triclinic Ge16H16O4S (space group P-1, #2)
functional: ML-r²SCAN+rVV10
effective mass (holes): 2.2 mₑ

triclinic Be2In2O5 (space group P1, #1)
functional: ML-DFT-r2SCAN
effective mass (holes): 2.8 mₑ

Ga3Ta2VO9 (space group P-3m1)
functional: ML-r²SCAN+U
effective mass (holes): 4 mₑ

STiMoO6 (space group P42nm)
functional: ML-r²SCAN+U
effective mass (holes): 2.9 mₑ

orthorhombic Mg2In2O5 (space group Pbam, #55)
functional: ML-DFT-r2SCAN
effective mass (holes): 2.4 mₑ

monoclinic Mg4GeS6 (space group Cc, #9)
functional: ML-r²SCAN+rVV10
effective mass (holes): 1.7 mₑ

triclinic CsScGeSe4 (space group P1, #1)
functional: ML-r²SCAN+rVV10
effective mass (holes): 1.2 mₑ

orthorhombic Rb2CO3 (rubidium carbonate) (space group Cmcm, #63)
functional: ML-DFT-r2SCAN
effective mass (holes): 5 mₑ

Li6Ca2Mn2PtO9 (space group P-1)
functional: ML-r²SCAN+U
effective mass (holes): 8 mₑ

CsC3ON3 (space group P21/c)
functional: ML-DFT-r2SCAN
effective mass (holes): 13 mₑ

orthorhombic NaErMo2O8 (space group Pbcn, #60)
functional: ML-DFT-r2SCAN
effective mass (holes): 4 mₑ

LiUCl6 (space group C2)
functional: ML-r²SCAN+rVV10
effective mass (holes): 24 mₑ